crystal, functional, remark, threshold shift [V]
a-SiO2/a-HfO2 heterostructure with a ternary oxide interlayer of 50 cation% Ca and 50 cation% In, ML-r2SCAN, a learned potential made the glass; this method failed a lab check; the HfO2 is largely crystalline, -0.58
amorphous SiO2/HfO2 with a dipole layer of Ra oxide (3.6×10¹⁴ cations/cm²), ML-r2SCAN, a learned potential made the glass; this method failed a lab check; the HfO2 is largely crystalline, -1.12
a-SiO2/a-HfO2 heterostructure with a ternary oxide interlayer of 75 cation% Ge and 25 cation% Sc, ML-r2SCAN, a learned potential made the glass; this method failed a lab check; the HfO2 is largely crystalline, -0.07
a-SiO2/a-HfO2 heterostructure with a ternary oxide interlayer of 75 cation% U and 25 cation% Tc, ML-r2SCAN, a learned potential made the glass; this method failed a lab check; the HfO2 is largely crystalline, -0.27
amorphous SiO2/HfO2 with an oxide layer of Zr, ML-r2SCAN, a learned potential made the glass; this method failed a lab check; the HfO2 is largely crystalline, -0.09
a-SiO2/a-HfO2 heterostructure with a ternary oxide interlayer of 50 cation% Dy and 50 cation% U, ML-r2SCAN, a learned potential made the glass; this method failed a lab check; the HfO2 is largely crystalline, -0.19
a-SiO2/a-HfO2 heterostructure with a ternary oxide interlayer of 50 cation% Ce and 50 cation% Dy, ML-r2SCAN, a learned potential made the glass; this method failed a lab check; the HfO2 is largely crystalline, -0.44
amorphous SiO2/HfO2 with an oxide layer of 75% Sn and 25% Ta, ML-r2SCAN, a learned potential made the glass; this method failed a lab check; the HfO2 is largely crystalline, -0.09
a-SiO2/a-HfO2 heterostructure with a ternary oxide interlayer of 75 cation% Nb and 25 cation% Tc, ML-r2SCAN, a learned potential made the glass; this method failed a lab check; the HfO2 is largely crystalline, -0.29
amorphous SiO2/HfO2 with an oxide layer of 75% Na and 25% Sc, ML-r2SCAN, a learned potential made the glass; this method failed a lab check; the HfO2 is largely crystalline, -1.31
a-SiO2/a-HfO2 heterostructure with a ternary oxide interlayer of 75 cation% Gd and 25 cation% Hg, ML-r2SCAN, a learned potential made the glass; this method failed a lab check; the HfO2 is largely crystalline, -0.69
a-SiO2/a-HfO2 heterostructure with a ternary oxide interlayer of 75 cation% Lu and 25 cation% Ga, ML-r2SCAN, a learned potential made the glass; this method failed a lab check; the HfO2 is largely crystalline, -0.17
a-SiO2/a-HfO2 heterostructure with a ternary oxide interlayer of 50 cation% Pr and 50 cation% Ho, ML-r2SCAN, a learned potential made the glass; this method failed a lab check; the HfO2 is largely crystalline, -0.49
a-SiO2/a-HfO2 heterostructure with a ternary oxide interlayer of 75 cation% Sr and 25 cation% P, ML-r2SCAN, a learned potential made the glass; this method failed a lab check; the HfO2 is largely crystalline, -0.94
a-SiO2/a-HfO2 heterostructure with a ternary oxide interlayer of 75 cation% Pr and 25 cation% Mg, ML-r2SCAN, a learned potential made the glass; this method failed a lab check; the HfO2 is largely crystalline, -0.57
a-SiO2/a-HfO2 heterostructure with a ternary oxide interlayer of 75 cation% Sm and 25 cation% Ta, ML-r2SCAN, a learned potential made the glass; this method failed a lab check; the HfO2 is largely crystalline, -0.36
"amorphous SiO2/HfO2 interface with 10.9×10¹⁴ cations per cm² (50% Mg, 50% Lu) added as an oxide layer", ML-r2SCAN, a learned potential made the glass; this method failed a lab check; the HfO2 is largely crystalline, -0.28
a-SiO2/a-HfO2 heterostructure with a ternary oxide interlayer of 50 cation% Mg and 50 cation% Sm, ML-r2SCAN, a learned potential made the glass; this method failed a lab check; the HfO2 is largely crystalline, -0.43
a-SiO2/a-HfO2 heterostructure with a ternary oxide interlayer of 50 cation% Ga and 50 cation% P, ML-r2SCAN, a learned potential made the glass; this method failed a lab check; the HfO2 is largely crystalline, -0.16
a-SiO2/a-HfO2 heterostructure with a ternary oxide interlayer of 75 cation% Ho and 25 cation% Ga, ML-r2SCAN, a learned potential made the glass; this method failed a lab check; the HfO2 is largely crystalline, -0.27
a-SiO2/a-HfO2 heterostructure with a ternary oxide interlayer of 75 cation% W and 25 cation% Sn, ML-r2SCAN, a learned potential made the glass; this method failed a lab check; the HfO2 is largely crystalline, -0.25
"amorphous SiO2/HfO2 interface with 10.9×10¹⁴ cations per cm² (50% Ac, 50% Zr) added as an oxide layer", ML-r2SCAN, a learned potential made the glass; this method failed a lab check; the HfO2 is largely crystalline, -0.41
a-SiO2/a-HfO2 heterostructure with a ternary oxide interlayer of 50 cation% Nb and 50 cation% Tb, ML-r2SCAN, a learned potential made the glass; this method failed a lab check; the HfO2 is largely crystalline, -0.19
a-SiO2/a-HfO2 heterostructure with a ternary oxide interlayer of 75 cation% Pr and 25 cation% Gd, ML-r2SCAN, a learned potential made the glass; this method failed a lab check; the HfO2 is largely crystalline, -0.58